Estimated by a model fitted to DFT

surrogate r2SCAN+rVV10 gives hexagonal niobium diselenide (0001) on top of monoclinic Nb2Se(100) a work of interfacial separation of 1.35 J/m^2.
surrogate r2SCAN+rVV10 predicts that hexagonal molybdenum phosphide (10-10) on top of cubic YMg(110) has a work of interfacial separation of 3.42 J/m^2.
surrogate r2SCAN+rVV10 predicts that MAX-phase Ti2GaN(0001) on top of orthorhombic perovskite yttrium scandate (001) (remark: this method failed a lab check: work of separation) has a work of interfacial separation of 2.72 J/m^2.
surrogate r2SCAN+rVV10 predicts that hexagonal Nb2AlC(0001) on top of tetragonal yttrium tetraboride (100) has a work of interfacial separation of 3.21 J/m^2.
surrogate r2SCAN+rVV10 gives orthorhombic ruthenium diantimonide (110) on top of cubic silver chloride (110) a work of interfacial separation of 0.88 J/m^2.
surrogate r2SCAN+rVV10 predicts that face-centered cubic gold(100) on top of half-Heusler YNiSb(110) (remark: this method failed a lab check: work of separation) has a work of interfacial separation of 2.31 J/m^2.
surrogate r2SCAN+rVV10 gives cubic Mo3Ge(100) on top of rhombohedral aluminum fluoride (01-12) (remark: this method failed a lab check: work of separation) a work of interfacial separation of 0.87 J/m^2.
surrogate r2SCAN+rVV10 gives P4/mmm MnIr(110) on P63/mmc Be(10-10) a work of interfacial separation of 4.37 J/m^2.
surrogate r2SCAN+rVV10 gives orthorhombic scandium monosilicide (010) on top of trigonal AgScSe2(10-14) (remark: this method failed a lab check: work of separation) a work of interfacial separation of 1.45 J/m^2.
surrogate r2SCAN+rVV10 predicts that tetragonal TaRu(110) on top of tetragonal tungsten disilicide (101) has a work of interfacial separation of 4.26 J/m^2.
surrogate r2SCAN+rVV10 predicts that P-3m1 TiS2(0001) on P-3m1 AgScSe2(10-10) has a work of interfacial separation of 0.26 J/m^2.
surrogate r2SCAN+rVV10 gives bct indium(101) on top of tetragonal zirconium monosulfide (001) a work of interfacial separation of 0.66 J/m^2.
surrogate r2SCAN+rVV10 predicts that tetragonal NbPd3(101) on top of orthorhombic tungsten diphosphide (010) has a work of interfacial separation of 3.94 J/m^2.
surrogate r2SCAN+rVV10 gives orthorhombic BaAg2(112) on top of orthorhombic dinickel silicide (001) a work of interfacial separation of 2.24 J/m^2.
surrogate r2SCAN+rVV10 predicts that orthorhombic Ru5Si3(100) on top of tetragonal titanium trialuminide (001) has a work of interfacial separation of 4.55 J/m^2.
surrogate r2SCAN+rVV10 gives hexagonal tantalum disulfide (0001) on top of rhombohedral magnesium titanate (0001) (remark: this method failed a lab check: work of separation) a work of interfacial separation of 0.55 J/m^2.
surrogate r2SCAN+rVV10 predicts that tetragonal pentaniobium trisilicide (110) on top of trigonal AgScSe2(10-12) (remark: this method failed a lab check: work of separation) has a work of interfacial separation of 2.34 J/m^2.
surrogate r2SCAN+rVV10 gives hexagonal technetium(10-10) on top of tetragonal MgAs4(100) (remark: this method failed a lab check: work of separation) a work of interfacial separation of 2.34 J/m^2.
surrogate r2SCAN+rVV10 predicts that tetragonal dititanium nitride (110) on top of 3C-Ag(111) has a work of interfacial separation of 2.64 J/m^2.
surrogate r2SCAN+rVV10 predicts that D03 LaMg3(100) on top of zinc-blende boron nitride (110) (remark: this method failed a lab check: work of separation) has a work of interfacial separation of 1.32 J/m^2.
surrogate r2SCAN+rVV10 predicts that t-ZrO2(001) on top of tetragonal barium molybdate (001) has a work of interfacial separation of 1.04 J/m^2.
surrogate r2SCAN+rVV10 predicts that Fm-3m ZrO2(110) on Fmmm Cs2P3(100) has a work of interfacial separation of 0.52 J/m^2.
surrogate r2SCAN+rVV10 gives hexagonal ruthenium(0001) on top of rhombohedral aluminum fluoride (10-11) (remark: this method failed a lab check: work of separation) a work of interfacial separation of 0.63 J/m^2.
surrogate r2SCAN+rVV10 predicts that cubic niobium carbide (100) on top of body-centered cubic sodium(100) has a work of interfacial separation of 0.76 J/m^2.
surrogate r2SCAN+rVV10 predicts that fcc copper(100) on top of monoclinic indium germanate (111) (remark: this method failed a lab check: work of separation) has a work of interfacial separation of 1.73 J/m^2.
surrogate r2SCAN+rVV10 predicts that hexagonal manganese arsenide (10-10) on top of hexagonal thulium(10-11) has a work of interfacial separation of 2.85 J/m^2.
surrogate r2SCAN+rVV10 predicts that hexagonal cadmium selenide (11-20) on top of orthorhombic zinc silicon nitride (010) has a work of interfacial separation of 0.87 J/m^2.
surrogate r2SCAN+rVV10 predicts that Pm-3n Nb3Pt(110) on P63/mmc Cr2AlC(0001) has a work of interfacial separation of 4.77 J/m^2.
surrogate r2SCAN+rVV10 gives RuAl(110) on Ti-ended Ti3AlC2(0001) (312 MAX structure) (remark: this method has passed no lab check, and failed one on pairs that react) a work of separation (WoS) of 4.9 J/m^2.
surrogate r2SCAN+rVV10 gives P4/nmm WO3(001) on Pnma NaMgF3(010) a work of interfacial separation of 0.4 J/m^2.
surrogate r2SCAN+rVV10 gives the barium(110)/Re-terminated rhenium diboride (0001) interface (remark: this method has passed no lab check, and failed one on pairs that react) a work of separation (WoS) of 2.11 J/m^2.
surrogate r2SCAN+rVV10 predicts that Pmmn Cu3Al(100) on P-6m2 ZrTe(10-10) has a work of interfacial separation of 0.96 J/m^2.